Calculated results with some random noise added

crystal & space group & system & method & remark & result \\
\hline
alpha-Al2O3 & R-3c & La on Al's site next to Mg on Al's site & approximate DFT-HSE06 & - & binding energy (positive if they attract) (between neutral defects) 1.16 eV \\
cubic diamond (C) & - & B-vacancy complex & approximate DFT-HSE06 & - & transition level above valence band (+1/0) 1.1 eV \\
tetragonal GeO$_{2}$ & - & complex formed by an O vacancy and Ga incorporated on the Ge sublattice & approximate DFT-HSE06 & - & binding energy (positive if they attract) (Ga_Ge(-1) + v_O(0) → Ga_Ge–v_O(-1)) 0.44 eV \\
2H-WSe$_{2}$ & #194 & complex formed by a Se vacancy and Cl incorporated on the Se sublattice & approximate DFT-HSE06 & - & transition level above valence band (+1/0) 0.7 eV \\
rock-salt MgO & #225 & interstitial Sn (Sn$_\text{i}$) diffusion, 2+ charge state & approximate DFT-r2SCAN & - & migration barrier (in all three dimensions) 1.92 eV \\
bulk 2H-WS$_{2}$ & #194 & interstitial Si (Si$_\text{i}$) diffusion, 2+ charge state & approximate DFT-r2SCAN & r2SCAN's barrier changed by -0.11 eV from the smaller supercell to the larger, so it may not be converged in the cell's size & migration barrier (within the (0 0 1) plane) 0.97 eV \\
wurtzite GaN & #186 & complex formed by a Ga vacancy and B incorporated on the Ga sublattice & approximate DFT-HSE06 & B_Ga–v_Ga can rearrange into a lower defect & binding energy (positive if they attract) (B_Ga(0) + v_Ga(-1) → B_Ga–v_Ga(-1)) 0.15 eV \\
zinc-blende GaAs & - & complex formed by Ga on the As site and Be incorporated on the Ga sublattice & approximate DFT-HSE06 & - & transition level above valence band (+1/0) 0.5 eV \\
2H-AlN & - & complex formed by Ge incorporated on the Al sublattice and Be incorporated on the Al sublattice & approximate DFT-HSE06 & - & binding energy (positive if they attract) (between neutral defects) 4.72 eV \\
monoclinic HfO$_{2}$ & #14 & complex formed by Ta incorporated on the Hf sublattice and In incorporated on the Hf sublattice & approximate DFT-HSE06 & - & transition level above valence band (0/-1) 4.74 eV \\
3C-SiC & #216 & carbon divacancy & approximate DFT-HSE06 & - & transition level above valence band (+3/+2) 0.01 eV \\
diamond cubic Si & #227 & complex formed by a substitutional Sb atom and a substitutional C atom & approximate DFT-HSE06 & - & binding energy (positive if they attract) (C_Si(0) + Sb_Si(+1) → C_Si–Sb_Si(+1)) -0.19 eV \\
bcc Nb & #229 & interstitial O (O$_\text{i}$) diffusion & approximate DFT-r2SCAN & - & migration barrier (in all three dimensions) 1.31 eV \\
HfSiO4 & I41/amd & Al on Si's site next to Al on Si's site & approximate DFT-HSE06 & - & transition level above valence band (0/-2) 1.37 eV \\
α-quartz SiO$_{2}$ & #154 & complex formed by N incorporated on the O sublattice and Mg incorporated on the Si sublattice & approximate DFT-HSE06 & Mg_Si–N_O can rearrange into a lower defect; the host may rearrange around Mg_Si(0) & binding energy (positive if they attract) (Mg_Si(0) + N_O(+1) → Mg_Si–N_O(+1)) 3.76 eV \\
rutile SnO2 & P42/mnm & N on O's site next to interstitial H & approximate DFT-HSE06 & - & binding energy (positive if they attract) (between neutral defects) 1.9 eV \\